Surrogate-model predictions

At the estimated r2SCAN+rVV10 level, cubic tantalum nitride (100) on top of A15 trichromium silicide (110) shows an ideal work of separation of 4.37 J m-2.

According to estimated r2SCAN+rVV10, monoclinic tantalum diantimonide (10-1) on top of tetragonal Nb3Si2 (110) has an ideal work of separation of 3.16 J m-2.

At the estimated r2SCAN+rVV10 level, Pm-3m SrMg(100) on Pnma SrSnO3(010) (remark: this method failed a lab check: work of separation) shows an ideal work of separation of 3.22 J m-2.

According to estimated r2SCAN+rVV10, cubic LuRh2 (100) on top of cubic calcium (110) has an ideal work of separation of 2.71 J m-2.

According to estimated r2SCAN+rVV10, perovskite Ti3AlC (100) on top of orthorhombic silver thiophosphate (100) (remark: this method failed a lab check: work of separation) has an ideal work of separation of 2.28 J m-2.

At the estimated r2SCAN+rVV10 level, hexagonal LaGa2 (10-11) on top of α-Pt2Si (101) shows an ideal work of separation of 2.51 J m-2.

According to estimated r2SCAN+rVV10, cubic niobium-germanium (111) on top of α-MoGe2 (001) has an ideal work of separation of 4.26 J m-2.

At the estimated r2SCAN+rVV10 level, anti-ThCr2Si2-type Gd2BiO2 (001) on top of fluorite-type nickel disilicide (111) shows an ideal work of separation of 2.41 J m-2.